| Crystal | Symmetry | Functional | Bulk modulus B [GPa] |
|---|---|---|---|
| TmCrB4 | Pbam | ML-r2SCAN | 216 |
| CsZr6Sc5Si11Te6 | Amm2 | ML-r2SCAN+rVV10 | 62 |
| Ge5W3O19 | P-1 | ML-r2SCAN | 108 |
| Li8Sr3Ca3Si4N12 | P1 | ML-r2SCAN | 96 |